According to ML-DFT (r2SCAN), HgAgCuTi$_{3}$F$_{18}$ in #8 has a bulk modulus of 35 GPa.
At the ML-DFT (r2SCAN) level, Ca2PdAs2 in C2/m shows an interband part of Im ε(ω) at a photon energy of 3 eV of 10.7.
At the ML-DFT (r2SCAN) level, Rh$_{13}$Pt$_{6}$Pd$_{2}$ in #139 shows a bulk resistivity times mean free path along the axis where the product is largest of 6.4 ×10⁻¹⁶ Ω m².
At the ML-r2SCAN + SOC level, C$_{13}$H$_{12}$O$_{5}$ in #4 shows a k-linear conduction-band spin-splitting coefficient of 0.0109 eV Å.
According to ML-DFT (r2SCAN), ScCo2Rh2 in R-3m has an atomization energy per atom of 5.17 eV per atom.
At the ML-DFT (r2SCAN) level, Cs2NaNi3RhTe6 in R-3m shows a magnetization M of 0.001 μ_B/atom.
According to ML-DFT (r2SCAN), Sn$_{2}$IrLa in #63 has a volume-normalized absorption cross section of a small nanosphere in water (400–700 nm) of 15.0 μm²/μm³.
According to ML-r2SCAN shifted to the HSE06 gap, Si$_{4}$B$_{4}$O$_{7}$N$_{4}$H$_{2}$ in #2 has a direct optical absorption coefficient α at λ = 589 nm of 0.0 per μm.
At the ML-DFT (r2SCAN) level, Sr2Pt5Ge4 in Fmmm shows an interband part of Im ε(ω) at a photon energy of 0.75 eV of 41.7.
According to ML-HSE06 + SOC, the Mg$_{0.8125}$Zn$_{0.1875}$S/Mg$_{0.875}$Zn$_{0.125}$S interface, pseudomorphic on GaAs(001) has a predicted band gap E$_{g}$ of Zn$_{0.1875}$Mg$_{0.8125}$S of 4.18 eV.
At the ML-DFT (r2SCAN) level, K2Rb4P6Pd3S21 in P-1 (at 300 K) shows an upper cut-off frequency enclosing 90% of the integrated spectral thermal conductivity κ(ω) of 103 cm^-1.
According to ML-DFT (r2SCAN), Cr$_{2}$Y$_{4}$Si$_{3}$C$_{3}$ in #15 has a largest sphere-integrated spin magnetic moment of 1.42 μ_B.